## Sr3ScSiSb3S12 in #15
ML-r2SCAN and r2SCAN+rVV10 results
frequency of the highest polar LO mode: 572 cm⁻¹

## NaCrP2Se6 in #5
ML-r2SCAN+rVV10 and r2SCAN results
frequency of the highest polar LO mode: 497 cm⁻¹

## WPt3Se4S4 in #156
ML-r2SCAN and r2SCAN+rVV10 results
frequency of the highest polar LO mode: 393 cm⁻¹

## Ba3Er2MoO9 in #71
ML-DFT-r2SCAN results
frequency of the highest polar LO mode: 772 cm⁻¹